Surrogate-model predictions for materials that may not exist (not first-principles results).

## CuPd (110) deposited on InTaO4 (010)
ML-r2SCAN+rVV10 with HSE06 band edges results
Ec − EF at the interface: 2.20 eV